Machine-learning estimates, not calculations

With ML-r2SCAN+rVV10, we obtain for the YPt₃(111) (Pm3̄m)/AlAs(110) (F4̄3m) interface (remark: this method failed a lab check: work of separation) a work of interfacial separation of 2.05 J/m^2.

With ML-r2SCAN+rVV10, we obtain for P-31c Ti3O(10-10) on P2/c InNbO4(010) (remark: this method failed a lab check: work of separation) a work of interfacial separation of 3.29 J/m^2.

With ML-r2SCAN+rVV10, we obtain for the Co₂FeAl(110) (Fm3̄m)/CsPbBr₃(010) (Pnma) interface (remark: this method failed a lab check: work of separation) a work of interfacial separation of 1.04 J/m^2.

With ML-r2SCAN+rVV10, we obtain for Pm-3m PrCd(111) on Pm-3m YMg(111) a work of interfacial separation of 2.41 J/m^2.